Estimated by a model fitted to DFT

ML-estimated r2SCAN+rVV10 gives ε-GaSe(0001) on a post-perovskite CaPtO3(010) substrate a work of separation W_sep of 0.73 J m-2.
ML-estimated r2SCAN+rVV10 predicts that cubic ZrN(100) on a B32 LiGa(100) substrate has a work of separation W_sep of 1.48 J m-2.
ML-estimated r2SCAN+rVV10 predicts that rhombohedral perovskite PrAlO3(01-12) on a cubic AlP(100) substrate has a work of separation W_sep of 2.13 J m-2.
ML-estimated r2SCAN+rVV10 gives the Al3Sc(111)/BeO(10−10) interface (remark: this method failed a lab check: a work of adhesion's change between two substrates) a work of separation W_sep of 0.63 J m-2.
ML-estimated r2SCAN+rVV10 predicts that P4/mmm FePt(100) on Fm-3m Ag(111) has a work of separation W_sep of 2.58 J m-2.
ML-estimated r2SCAN+rVV10 predicts that R-3m KErS2(10-14) on R-3m RbLuS2(10-14) has a work of separation W_sep of 1.09 J m-2.
ML-estimated r2SCAN+rVV10 gives cubic CoSi(110) on an orthorhombic YFeO3(100) substrate (remark: this method failed a lab check: work of separation) a work of separation W_sep of 1.82 J m-2.
ML-estimated r2SCAN+rVV10 gives stannite-type Ag2ZnSnS4(001) on a cubic FeS2(100) substrate a work of separation W_sep of 0.74 J m-2.